Surrogate-model predictions

1. α-GaN, substitutional C on the Ga sublattice next to Ti replacing a Ga atom: ML-predicted HSE06 E_B (neutral) 0.64 eV
2. HfZrO4 (Pc), H_i defect and As at a site normally held by Zr side by side, an ordered alloy: ML-HSE06 association energy for As_Zr(-1) + H_i(+1) → As_Zr–H_i(0) 0.76 eV